According to ML-r2SCAN with HSE06 band edges, Co on Sn's site in Zn2GeSnP4 [I-4] (in the growth that favours it most) (remark: further charges may be stable) has a defect formation energy with EF halfway between the VBM and CBM of 1.86 eV.